A fitted model's guesses:

formula & symmetry & method & modulus of rigidity [GPa] \\
\hline
Al-Co-Be compound Al2Co21Be6 & Fm-3m & ML-r²SCAN & 74 \\
copper scandium aluminum telluride Cu2ScAlTe4 & I-4 & ML-r²SCAN & 15.3 \\
nickel gallium antimonide Ni2GaSb2 & P-3m1 & ML-r²SCAN & 29.2 \\
Ru2SbTe & Fm-3m & ML-r²SCAN & 53 \\
BaLaCoRuO6 & R3 & ML-r²SCAN+U & 64 \\
CrPt7 & Fm-3m & ML-r²SCAN & 72 \\
scandium nickel silicide Sc3Ni2Si4 & C2/m & ML-r²SCAN & 76 \\
indium strontium copper arsenide InSrCu2As4 & I-42m & ML-r²SCAN & 23.0 \\
CaSmMgNbO6 & Pc & ML-r²SCAN & 85 \\
Sn-Rh-Bi compound Sn4RhBi & P-6m2 & ML-r²SCAN & 17.9 \\
Ba12Ni2Ag2IrAu3 & R3 & ML-r²SCAN & 8.4 \\
Li-Ir compound Li3Ir & P-3m1 & ML-r²SCAN & 19.8 \\